Estimates for ideal, clean interfaces

formula & theory & remark & result \\
\hline
BaHBr(001) (P4/nmm) on P(010) (Cmce) & ML-r2SCAN+rVV10 & - & ideal work of separation (W$_{sep}$) 0.2 J/m² \\
ScAl$_3$(100) (Pm$\bar{3}$m) on TaMoN(001) (P4/nmm) & ML-r2SCAN+rVV10 & - & ideal work of separation (W$_{sep}$) 1.8 J/m² \\
Pt(111) (Fm$\bar{3}$m) on InS(100) (Pnnm) & ML-r2SCAN+rVV10 & this method failed a lab check: work of separation & ideal work of separation (W$_{sep}$) 1.4 J/m² \\
InGaSb$_2$(001) (P$\bar{4}$m2) [zincblende (100)] on SrCuAs(10$\bar{1}$0) (P6$_3$/mmc) & ML-r2SCAN+rVV10 & - & ideal work of separation (W$_{sep}$) 1 J/m² \\
Sc$_5$Si$_3$(0001) (P6$_3$/mcm) on SiTe$_2$(0001) (P$\bar{3}$m1) & ML-r2SCAN+rVV10 & - & ideal work of separation (W$_{sep}$) 2.7 J/m² \\
CaS(100) (Fm$\bar{3}$m) on CuInTe$_2$(001) (I$\bar{4}$2d) & ML-r2SCAN+rVV10 & - & ideal work of separation (W$_{sep}$) 0.3 J/m² \\
Nb$_5$Si$_3$(101) (I4/mcm) on ScPd$_3$(111) (Pm$\bar{3}$m) & ML-r2SCAN+rVV10 & - & ideal work of separation (W$_{sep}$) 3.5 J/m² \\
Pm-3m LaCd(110) on P63/mmc Nb2GaC(0001) & ML-r2SCAN+rVV10 & - & ideal work of separation (W$_{sep}$) 2.9 J/m² \\
R-3m RbErS2(0001) on R-3m RbSmO2(10-14) & ML-r2SCAN+rVV10 & - & ideal work of separation (W$_{sep}$) 0.2 J/m² \\
Cu$_2$GeSe$_3$(010) (Cc) on Si(110) (Fd$\bar{3}$m) & ML-r2SCAN+rVV10 & - & ideal work of separation (W$_{sep}$) 2.2 J/m² \\
ZrSiSe(001) (P4/nmm) on NbB(001) (Cmcm) & ML-r2SCAN+rVV10 & - & ideal work of separation (W$_{sep}$) 1.4 J/m² \\
Nb$_3$Au(111) (Pm$\bar{3}$n) on K$_3$OI(100) (Pm$\bar{3}$m) & ML-r2SCAN+rVV10 & this method failed a lab check: work of separation & ideal work of separation (W$_{sep}$) 2.1 J/m² \\
I4/mcm Hf2Ge(112) on Pm-3m HoTl(110) & ML-r2SCAN+rVV10 & - & ideal work of separation (W$_{sep}$) 2.7 J/m² \\
TiGa$_3$(112) (I4/mmm) on GdScO$_3$(110) (Pnma) & ML-r2SCAN+rVV10 & this method failed a lab check: work of separation & ideal work of separation (W$_{sep}$) 1.6 J/m² \\
TiAl$_3$(001) (I4/mmm) on Nb$_3$Pt(100) (Pm$\bar{3}$n) & ML-r2SCAN+rVV10 & - & ideal work of separation (W$_{sep}$) 4.4 J/m² \\
P-3m1 TiTe2(0001) on I4/mcm Fe2B(101) & ML-r2SCAN+rVV10 & - & ideal work of separation (W$_{sep}$) 1.2 J/m² \\
Ta$_5$Ge$_3$(101) (I4/mcm) on Cr$_2$AlC(0001) (P6$_3$/mmc) & ML-r2SCAN+rVV10 & - & ideal work of separation (W$_{sep}$) 4.9 J/m² \\
Pm-3n Nb3Sn(111) on R-3m YOF(0001) & ML-r2SCAN+rVV10 & this method failed a lab check: work of separation & ideal work of separation (W$_{sep}$) 0.8 J/m² \\
TbHg(110) (Pm$\bar{3}$m) on Nb$_5$N$_6$(0001) (P6$_3$/mcm) & ML-r2SCAN+rVV10 & - & ideal work of separation (W$_{sep}$) 2.6 J/m² \\
SiO$_2$(01$\bar{1}$1) (P3$_2$21) on BiTaO$_4$(110) (Pnna) & ML-r2SCAN+rVV10 & - & ideal work of separation (W$_{sep}$) 1.8 J/m² \\
MoP(0001) (P$\bar{6}$m2) on SrZrO$_3$(100) (Pm$\bar{3}$m) & ML-r2SCAN+rVV10 & this method failed a lab check: work of separation & ideal work of separation (W$_{sep}$) 2.5 J/m² \\
LaAlO$_3$(10$\bar{1}$0) with a K(110) overlayer & ML-r2SCAN+rVV10 & this method failed a lab check: a work of adhesion's change between two substrates & separation work 0.5 J/m² \\
I4/mmm Sr3Ti2O7(001) on P4/nmm SmSF(001) & ML-r2SCAN+rVV10 & - & ideal work of separation (W$_{sep}$) 0.9 J/m² \\
LaNi$_2$(100) (Fd$\bar{3}$m) on Ti$_3$AlC$_2$(0001) (P6$_3$/mmc) & ML-r2SCAN+rVV10 & - & ideal work of separation (W$_{sep}$) 3.5 J/m² \\